# ML estimates for known or invented materials

ML-r²SCAN with HSE06 band edges run on niobium digermanide/diamond(001) (remark: this method failed a lab check) finished: electron barrier = 4.18 eV